amorphous silicon magnesium titanium boron oxide (Si<sub>0.55</sub>Mg<sub>0.23</sub>Ti<sub>0.11</sub>B<sub>0.11</sub>O<sub>1.715</sub>) by ML-r²SCAN with HSE06's shift (remark: a learned potential made the glass; this method failed a lab check) → estimated Tauc gap 4.59 eV
Mn16 O31 Sb2 V3 Zn1 (P-4) by ML-r²SCAN+U → estimated band gap 0.79 eV
In<sub>0.6875</sub>Al<sub>0.3125</sub>As<sub>0.8125</sub>P<sub>0.1875</sub>/MgSe interface, strained to Zn<sub>0.375</sub>Mg<sub>0.625</sub>S (001) by ML-HSE06+SOC (remark: this method failed a lab check) → electron barrier from the first layer into the second 0.35 eV
Ba2 F8 N3 Pa2 Rh1 (P2<sub>1</sub>/c) by ML-r²SCAN (remark: without LO-TO splitting) → top optical phonon 836 cm⁻¹
Ag1 As2 O8 Ta1 (C2/m) by ML-r²SCAN → static permittivity 13.7
amorphous Hf89Ta6Si5 oxide by ML-r²SCAN+rVV10 (remark: a learned potential made the glass) → density 9.08 g/cm³
a-Al-Zr-O (cation ratio Al:Zr = 96:4) by ML-r²SCAN+rVV10 (remark: a learned potential made the glass) → density 3.30 g/cm³
Au, single iridium impurity atom by ML-r²SCAN → heat of solution from its element 1.30 eV